At the ML-DFT (r2SCAN) level, Tl5P21 in P-1 shows a predicted volumetric deformation potential of the energy gap of 2.44 eV.